Machine-learning estimates, not calculations

compound  functional  remark  work of separation W_sep [J/m^2]
Sr (001) on Mo2C (111)  ML-estimated r2SCAN+rVV10  this method has passed no lab check, and failed one on pairs that react  1.9
P63/mmc Ta2AlC(0001) on Cccm SrGa2Te4(010)  ML-estimated r2SCAN+rVV10  this method failed a lab check: work of separation  1.4
Sn (100) on Re-terminated ReB2 (0001)  ML-estimated r2SCAN+rVV10  this method has passed no lab check, and failed one on pairs that react  3.1
orthorhombic Sr2Ge (001) grown on aragonite-type LaBO3 (100)  ML-estimated r2SCAN+rVV10  -  1.4
Pm-3m NbRh3(100) on Fd-3m YRh2(111)  ML-estimated r2SCAN+rVV10  -  4
CsCl-type YbIn (100) grown on trigonal Ta2C (0001)  ML-estimated r2SCAN+rVV10  -  3.3
tetragonal W5Si3 (110) grown on hexagonal MoC (11-20)  ML-estimated r2SCAN+rVV10  -  4.6
Fe (110) on polar orthorhombic hafnia-structured HfO2 (110)  ML-estimated r2SCAN+rVV10  this method failed a lab check: a work of adhesion's change between two substrates  2.2
β-BaCu4S3 (010) grown on orthorhombic FeP2 (010)  ML-estimated r2SCAN+rVV10  -  0.5
Ru(0001) on Sr-ended SrVO3(001) (cubic perovskite structure)  ML-estimated r2SCAN+rVV10  this method has passed no lab check, and failed one on pairs that react  1.3
hcp Os (10-10) grown on tetragonal KAgO (110)  ML-estimated r2SCAN+rVV10  this method failed a lab check: work of separation  0.9
Fm-3m Th(100) on P63/mmc Pt2Si3(0001)  ML-estimated r2SCAN+rVV10  -  3.3
F-43m InAs(110) on I-42d CdSnAs2(110)  ML-estimated r2SCAN+rVV10  -  1.3
hexagonal Re (0001) grown on hexagonal NbSe2 (0001)  ML-estimated r2SCAN+rVV10  -  2
cubic YbHg (110) grown on tetragonal TiAl3 (101)  ML-estimated r2SCAN+rVV10  -  2.3
orthorhombic ScSi (010) grown on rhombohedral RbTbSe2 (10-11)  ML-estimated r2SCAN+rVV10  this method failed a lab check: work of separation  0.7
P-4m2 Si3Ge(110) [diamond structure (100)] on Fm-3m Li2Te(111)  ML-estimated r2SCAN+rVV10  -  0.6
rhombohedral Ni3S2 (01-12) grown on hexagonal WC (11-20)  ML-estimated r2SCAN+rVV10  -  3.9
Im-3m W(110) on Fm-3m ScB12(110)  ML-estimated r2SCAN+rVV10  -  4.8
4H SiC(11-20) on Pm-3m Ca3SnO(110)  ML-estimated r2SCAN+rVV10  -  1.5
Cmcm ZrSi(010) on F-43m GaP(100)  ML-estimated r2SCAN+rVV10  this method failed a lab check: work of separation  1.9
cubic Laves phase PrPt2 (110) grown on cubic ZrB12 (110)  ML-estimated r2SCAN+rVV10  -  3.9
delafossite PtCoO2 (0001) grown on hexagonal Re (0001)  ML-estimated r2SCAN+rVV10  -  7.3
P4/mmm TaRu(101) on I-4 BAsO4(100)  ML-estimated r2SCAN+rVV10  this method failed a lab check: work of separation  2.9